Rough figures, taken from calculations and perturbed at random

Crystal; Symmetry; Case; Method; Remark; Result
MoS2; P63/mmc; interstitial Fe [+1], bulk 2H, unpaired electrons: 3; approximate HSE06; -; diffusion barrier (within the (0 0 1) plane) 0.43 eV
polar orthorhombic HfO2; -; interstitial Ta atom carrying total charge +2, unpaired electrons: 1; approximate r2SCAN; r2SCAN's barrier changed by +0.33 eV from the smaller supercell to the larger, so it may not be converged in the cell's size; long-range migration barrier (along [0 0 1]) 2.79 eV
SiC; F-43m; Cl migration by the interstitial mechanism, 3C, charge -1; approximate HSE06; At the lowest form or the saddle a carrier is only weakly bound, and spreads over much of the supercell; migration enthalpy (in all three dimensions) 1.64 eV
Si; -; interstitial Ge [+2], diamond-cubic; approximate r2SCAN; In r2SCAN, at the highest saddle, a mostly empty level lies below the host's valence edge, so the defect may not quite hold this charge there; migration energy (in all three dimensions) 1.28 eV